Rough figures, taken from calculations and perturbed at random.

Turning to vacancy-mediated F diffusion on the O sublattice in bixbyite Y2O3 (#206, q=+3) (remark: The guest and the vacancy have formal charges of one sign, so they may repel, and be kept together only by the definition), the approximate DFT-r2SCAN migration barrier (in all three dimensions) amounts to 1.18 eV.
Within the approximate DFT-HSE06 approximation, the migration barrier (along [0 0 1]) for Mg migration by the vacancy mechanism in HfO2 (P21/c, monoclinic, on Hf's site, paired with a vacancy of Hf, charge -6) (remark: The guest and the vacancy have formal charges of one sign, so they may repel, and be kept together only by the definition) takes the value 1.89 eV.
Applied to Si migration by the interstitial mechanism in BAs (F-43m, zinc-blende, charge 0), approximate DFT-r2SCAN gives the migration barrier (in all three dimensions) as about 1.87 eV.
The value we adopt for the approximate DFT-HSE06 migration barrier (along [0 0 1]) of migration of the H interstitial in wurtzite AlN (#186, q=-1) is about 2.17 eV.
Approximate DFT-r2SCAN migration barrier (in all three dimensions) for vacancy-mediated Be diffusion on the Y sublattice in bixbyite Y2O3 (#206, q=-4) (remark: The guest and the vacancy have formal charges of one sign, so they may repel, and be kept together only by the definition): about 2.27 eV.
Estimated migration barrier (in all three dimensions) for vacancy-mediated Hf diffusion on the Ga sublattice in zinc-blende GaSb (#216, q=-2) (remark: At the lowest form or the saddle a carrier is only weakly bound, and spreads over much of the supercell) (approximate DFT-HSE06): 2.19 eV.
